Machine-learning estimates, not calculations

Task: estimate the ML-predicted r2SCAN+rVV10 result for a LiPb (10-11)/Ru$_{2}$Si (010) stack.
Answer: W$_{sep}$ 2.12 J m⁻²

Task: estimate the ML-predicted r2SCAN+rVV10 result for Pbcn Mo2C(010) on P212121 Ag2GeO3(010) (remark: this method failed a lab check: work of separation).
Answer: W$_{sep}$ 2.86 J m⁻²

Q: What does ML-predicted r2SCAN+rVV10 give for a K$_{2}$SnCl$_{6}$ (110)/ZnSe (110) stack?
A: The W$_{sep}$ is 0.23 J m⁻².

Task: estimate the ML-predicted r2SCAN+rVV10 result for Im-3m W(100) on Pmn21 AgCu2PS4(010) (remark: this method failed a lab check: work of separation).
Answer: W$_{sep}$ 3.19 J m⁻²

Task: estimate the ML-predicted r2SCAN+rVV10 result for P4/nmm LaOBr(001) on R-3m Ba2PCl(10-14).
Answer: W$_{sep}$ 0.34 J m⁻²

Q: What does ML-predicted r2SCAN+rVV10 give for P63/mmc Nb2GaC(0001) on P63/mmc AuSn(0001)?
A: The W$_{sep}$ is 3.45 J m⁻².

Q: What does ML-predicted r2SCAN+rVV10 give for a V$_{3}$B$_{2}$ (201)/CoAl (100) stack?
A: The W$_{sep}$ is 5.76 J m⁻².

Q: What does ML-predicted r2SCAN+rVV10 give for Im-3m Na(110) on P42/nmc HfO2(001) (remark: this method failed a lab check: work of separation)?
A: The W$_{sep}$ is 0.87 J m⁻².

Q: What does ML-predicted r2SCAN+rVV10 give for Cmcm TiSi2(010) on Fdd2 Au2O3(100) (remark: this method failed a lab check: work of separation)?
A: The W$_{sep}$ is 5.1 J m⁻².

Task: estimate the ML-predicted r2SCAN+rVV10 result for a Nb$_{3}$B$_{4}$ (001)/Bi$_{2}$Ru$_{2}$O$_{7}$ (100) stack.
Answer: W$_{sep}$ 4.2 J m⁻²

Q: What does ML-predicted r2SCAN+rVV10 give for a Cr$_{3}$C (001)/MoC (10-11) stack?
A: The W$_{sep}$ is 5.35 J m⁻².

Q: What does ML-predicted r2SCAN+rVV10 give for I4/m Nb5Te4(100) on Fm-3m Cu(110)?
A: The W$_{sep}$ is 0.82 J m⁻².

Task: estimate the ML-predicted r2SCAN+rVV10 result for Al (111)/orthorhombic perovskite-structured LaGaO$_{3}$ (120) (remark: this method failed a lab check: a work of adhesion's change between two substrates).
Answer: W$_{sep}$ 1.24 J m⁻²

Task: estimate the ML-predicted r2SCAN+rVV10 result for P63/mcm Zr5Al3C(10-11) on P63/mmc MoS2(0001) (remark: this method failed a lab check: work of separation).
Answer: W$_{sep}$ 1.25 J m⁻²

Task: estimate the ML-predicted r2SCAN+rVV10 result for a PtGe$_{2}$ (101)/YPo (100) stack.
Answer: W$_{sep}$ 1.89 J m⁻²

Task: estimate the ML-predicted r2SCAN+rVV10 result for Pbam Ru5Si3(110) on Pm-3m ScPt(110).
Answer: W$_{sep}$ 3.63 J m⁻²

Q: What does ML-predicted r2SCAN+rVV10 give for a PdTe (0001)/NiMnSb (111) stack?
A: The W$_{sep}$ is 2.99 J m⁻².

Q: What does ML-predicted r2SCAN+rVV10 give for an In (001)/CuS (0001) stack?
A: The W$_{sep}$ is 1.1 J m⁻².

Task: estimate the ML-predicted r2SCAN+rVV10 result for a monoclinic MoO$_{2}$ (010)/HoS (100) stack.
Answer: W$_{sep}$ 1.93 J m⁻²

Q: What does ML-predicted r2SCAN+rVV10 give for Pm-3m MgAu(111) on I41/amd Sn(110)?
A: The W$_{sep}$ is 1.56 J m⁻².

Q: What does ML-predicted r2SCAN+rVV10 give for Ce (111)/BN (0001) (layered boron nitride type) (remark: this method failed its lab check)?
A: The W$_{sep}$ is 0.33 J m⁻².

Q: What does ML-predicted r2SCAN+rVV10 give for a ZrSi$_{2}$ (010)/BaF$_{2}$ (110) stack (remark: this method failed a lab check: work of separation)?
A: The W$_{sep}$ is 0.76 J m⁻².

Task: estimate the ML-predicted r2SCAN+rVV10 result for an Ag$_{2}$BaSnS$_{4}$ (100)/Ge$_{4}$As$_{2}$Te$_{7}$ (0001) stack.
Answer: W$_{sep}$ 0.32 J m⁻²

Task: estimate the ML-predicted r2SCAN+rVV10 result for a Sr (0001)/MnAs (10-11) stack.
Answer: W$_{sep}$ 1.88 J m⁻²

Q: What does ML-predicted r2SCAN+rVV10 give for Cr (110)/orthorhombic perovskite-structured LaGaO$_{3}$ (010) (remark: this method failed a lab check: a work of adhesion's change between two substrates)?
A: The W$_{sep}$ is 2.99 J m⁻².

Q: What does ML-predicted r2SCAN+rVV10 give for a PtSi (011)/Co$_{2}$Si (100) stack?
A: The W$_{sep}$ is 3.81 J m⁻².

Task: estimate the ML-predicted r2SCAN+rVV10 result for a PrH$_{2}$ (110)/Sb (0001) stack.
Answer: W$_{sep}$ 0.92 J m⁻²

Q: What does ML-predicted r2SCAN+rVV10 give for a MgAu (110)/Zr$_{2}$InN (0001) stack?
A: The W$_{sep}$ is 2.92 J m⁻².

Q: What does ML-predicted r2SCAN+rVV10 give for a Ni (110)/BeTe (110) stack (remark: this method failed a lab check: work of separation)?
A: The W$_{sep}$ is 1.87 J m⁻².

Q: What does ML-predicted r2SCAN+rVV10 give for a LuMg (100)/PdTe (0001) stack?
A: The W$_{sep}$ is 4.03 J m⁻².

Task: estimate the ML-predicted r2SCAN+rVV10 result for a Ni$_{3}$Si (111)/cubic C (111) stack (remark: this method failed a lab check: work of separation).
Answer: W$_{sep}$ 5.63 J m⁻²

Task: estimate the ML-predicted r2SCAN+rVV10 result for a SrS (100)/Na$_{2}$PtO$_{2}$ (010) stack.
Answer: W$_{sep}$ 0.67 J m⁻²